# ML estimates for known or invented materials (not first-principles results)

Compound, Space group, Case, Method, Remark, Result
Nb3Ag11W2O20, Fmmm, -, ML-HSE06, -, estimated band gap E_g 1.2 eV
Ga0.25In0.75As/Al0.625Ga0.375As0.5625Sb0.4375 on In0.75Al0.25As(001), -, -, ML-HSE06+SOC, this method failed a lab check, ΔE_v (first layer relative to the second layer) -0.1 eV
CeSc6Ge6, P4/nbm, -, ML-r2SCAN, -, estimated band gap E_g 0.0 eV
ScMg6Ag, "P-6m2, No. 187", -, "ML-r2SCAN, from the Fermi surface", -, mean plasma energy ħω_p 4.1 eV
(001) Ca3GaN3 surface, "Cmcm, No. 63", -, ML-r2SCAN, -, surface energy γ 0.8 J/m²
Cu(110)–ML Bi2Se3 interface, -, -, ML-r2SCAN+rVV10, -, work per unit area to rigidly separate the interface 1.6 J/m²
Rb2Se3(010) [Cmc21] with a TiAl(001) [P4/mmm] overlayer, -, -, ML-r2SCAN+rVV10, this method failed a lab check, work of separation 3.1 J/m²
Mn6Sb2S9, "P-31m, No. 162", S self-interstitial (S_i), ML-r2SCAN with HSE06 band edges, further charges may be stable, ε(0/+1) − E_v 0.3 eV
melt-quenched amorphous Ge0.3Sb0.13S0.57, -, -, ML-r2SCAN with HSE06's shift, a learned potential made the glass; this method failed a lab check, estimated Tauc band gap 1.5 eV
Ba2ScAlS5, "R-3m, No. 166", -, ML-r2SCAN+rVV10, -, electron effective mass 0.6 m_0
GaSb0.125As0.875/Ga0.6875In0.3125As on InP(001), -, -, ML-HSE06+SOC, this method failed a lab check, ΔE_v (first layer relative to the second layer) 0.2 eV
Sc4Zn33GaCo, "P-31m, No. 162", -, ML-r2SCAN, -, bulk modulus 96 GPa
HoCoRhO4, "Pmmn, No. 59", -, ML-r2SCAN, -, bulk modulus 180 GPa
BaAlGa2Ge8, Pm, -, ML-r2SCAN, -, Drude plasma frequency calculated with r2SCAN 2.6 eV
Zr2Nb5Si2Ge4, "Fm-3m, No. 225", -, ML-r2SCAN, -, bulk resistivity at room temperature 91 μΩ-cm
(001) VIr surface, "P4/mmm, No. 123", -, ML-RPBE, -, workfunction 4.3 eV